This document contains no calculations or measurements, only machine-learned estimates of what each named method would give. Some random noise has been added.

With the estimated r2SCAN functional, the work of separation (relaxed separated slabs minus the joined interface, per unit area, with the impurity on its preferred side) for a layer of Na(110) on a substrate of TaN-terminated TaN(0001) (ε-TaN type) with 5.4 O atoms per square nanometre sandwiched between them (remark: not checked against measurements) works out to 2.14 J m-2.
What does estimated r2SCAN give for the relaxed adhesion energy (work per area to split the interface, minimized over which surface keeps the impurity) of bixbyite-type Y2O3(110) covered first with an amount of N equivalent to 0.92 ML and then with Mo(110) (remark: not checked against measurements)? 1.5 J m-2.
For a system consisting of a film of W(110) on Fe2P-type Pd2Si(10-11) with B at 4.7 atoms per nm² at the interface (remark: not checked against measurements), the estimated r2SCAN film-substrate work of separation (including relaxation, with the impurity remaining on the surface where it is more stable) is 2.8 J m-2.
Within the estimated r2SCAN approximation, the impurity-modified work of separation for the Mo(110)/Ti-terminated tetragonal perovskite-type PbTiO3(100) stack with 4.6 atoms/nm² of N between the layers (remark: not checked against measurements) takes the value about 0.7 J m-2.
The estimated r2SCAN+rVV10 prediction for the relaxed interfacial work of separation of a layer of Mo(110) on a substrate of rhombohedral perovskite-type LaAlO3(10-14) with Zr at 6.2 atoms per nm² sandwiched between them (remark: this method failed a lab check: a work of adhesion's change between two substrates) is 1.98 J m-2.
The value we adopt for the estimated r2SCAN+rVV10 relaxed separation work (lower of the values for leaving the impurity on the film or on the substrate) of the Cr(110)/Ta-terminated TaN(0001) (tungsten carbide type) junction incorporating 0.46 ML of Zr (remark: this method has passed no lab check, and failed one on pairs that react) is 3.0 J m-2.
The estimated r2SCAN+rVV10 number for the relaxed adhesion energy (work per area to split the interface, minimized over which surface keeps the impurity) of rhombohedral perovskite-type LaAlO3(10-14) covered first with O at an areal density of 6.6 nm^-2 and then with Ru(0001) (remark: this method failed a lab check: a work of adhesion's change between two substrates) is 1.7 J m-2.
Estimated r2SCAN+rVV10 puts the impurity-modified work of separation for Sn(100) on anti-anatase-type Mo2N(100) with an amount of Mg equivalent to 0.20 ML trapped beneath the film (remark: this method has passed no lab check, and failed one on pairs that react) at about 2.1 J m-2.
The estimated r2SCAN functional places the relaxed work of separation (impurity left on the energetically preferred surface) for Fe(110)/O-terminated delafossite-type PdCoO2(0001) with 4.4e14 O atoms per square centimetre between film and substrate (remark: not checked against measurements) at about 2.06 J m-2.
The table lists the estimated r2SCAN impurity-modified work of separation for a film of Co(0001) on X2 oxyorthosilicate-type Y2SiO5(-111) with 5.3e14 S atoms per square centimetre at the interface (remark: not checked against measurements) as 0.5 J m-2.
The estimated r2SCAN+rVV10 result for the relaxed adhesion energy (work per area to split the interface, minimized over which surface keeps the impurity) of the CuAu(101)/ZrO2(001) (tetragonal zirconia type) stack with H at 12.4 atoms per nm² between the layers (remark: this method failed a lab check: a work of adhesion's change between two substrates) is 0.3 J m-2.
In the estimated r2SCAN description of the Sb(0001)/Ta-terminated ε-Fe2N-type Ta2N(0001) boundary decorated with 5.5e14 atoms/cm² of B (remark: not checked against measurements), the work of separation is 1.6 J m-2.
Our estimated r2SCAN estimate of the film-substrate work of separation (including relaxation, with the impurity remaining on the surface where it is more stable) for fluorite-type NiSi2(110) coated with TiN(001), with 2.4e14 P atoms per square centimetre at the boundary (remark: not checked against measurements) is 0.3 J m-2.
Evaluating the impurity-modified work of separation for Ag(111) on C40-type VSi2(11-21) with a sheet density of 7.6e14 Cl atoms per cm² where the two meet (remark: not checked against measurements) with estimated r2SCAN gives 0.3 J m-2.
System: Al(001) on rock salt-type VN(001) with 0.40 ML of B trapped beneath the film (remark: this method has passed no lab check, and failed one on pairs that react); functional: estimated r2SCAN+rVV10; work of separation: 1.7 J m-2.
